Rough figures, taken from calculations and perturbed at random

Compound  Symmetry  System  Theory  Result
monoclinic HfO2  -  vacancy left by a missing O atom with the Nb_Hf substitutional defect as its nearest neighbour  approximate HSE06  ε(-1/-2) − E_V 5.52 eV
2H-MoS2  P63/mmc  F at a S site paired with interstitial H  approximate HSE06  defect-pair binding energy for F_S(0) + H_i(-1) → F_S–H_i(-1) 1.29 eV
wurtzite GaN  P63mc  Be atom occupying a Ga site paired with Sc replacing a Ga atom  approximate HSE06  energy lowering upon pairing, Be_Ga(0) + Sc_Ga(0) → Be_Ga–Sc_Ga(0) 0.25 eV